Machine-learning estimates for materials that may not exist (not first-principles results).

[ML-DFT-r2SCAN] orthorhombic RhMo4CoHf2 (Cmmm): cell volume per atom = 16 A^3/atom
[ML-r²SCAN+rVV10] Gd2BiO2(001) grown on Ba2CaWO6(112): interface dipole = 1.3 eV
[ML-DFT-r2SCAN] Ca4Ti4Si2AgAuC4 (P-6m2): imaginary part of the dielectric constant at a wavelength of 633 nm = 13
[ML-r²SCAN+rVV10] GaP(110) grown on SnO2(100), coincidence cell 2: interface dipole = -1.0 eV
[ML-HSE06+SOC] Al0.6875Ga0.3125P0.8125Sb0.1875/Si0.34375Ge0.625Sn0.03125 on Si0.25Ge0.75(110): predicted band gap of Si0.34375Ge0.625Sn0.03125 = 0.8 eV
[ML-DFT-r2SCAN] orthorhombic CaAlS4B (Ccc2): lattice vibrational free energy at 50 K = 56 meV atom⁻¹
[ML-DFT-r2SCAN] tetragonal Al2SnRh2 (I4_1/amd): imaginary part of the interband dielectric function at 1 eV = 25
[ML-r²SCAN+U] monoclinic Ca5V3O25P6 (C2/c): ΔE to next CB (same spin) = 0.0 eV
[ML-DFT-r2SCAN] BaPd3B2 (P6/mmm): imaginary part of the dielectric constant at a wavelength of 633 nm = 12
[ML-DFT-r2SCAN] SrYAgO3 (P21/m): elastic constant C12 = 51 GPa
[ML-DFT-r2SCAN] tetragonal Pd2Cu3Fe15Al6 (I4/mmm) (remark: probably metallic, and in good metals electrons carry most of the heat): κph,min = 1.2 W/(m K)
[ML-DFT-r2SCAN] tetragonal Zn8Co4Sr (I4/mmm), neutral cobalt vacancy defect (v(Co)), Co-rich growth conditions: ΔM_tot = -0.5 Bohr magnetons
[ML-DFT-r2SCAN] rhombohedral InLiSe2 (R-3m), (21-34) facet: occupied surface-state energy referenced to the valence band top = 0.27 eV
[ML-DFT-r2SCAN] Ra3SrMg4F16 (Cm), at 300 K: 90% quantile of the κL-weighted phonon frequency distribution = 301 cm^-1
[ML-r²SCAN+rVV10] trigonal CaSr2Se3 (P-3m1), evaluated at temperature T = 300 K: isochoric volumetric heat capacity = 1.4 MJ/(m³ K)
[ML-DFT-HSE06] monoclinic K2Rb3CsF6 (C2/m): net magnetic moment μ = 0.00 μB per atom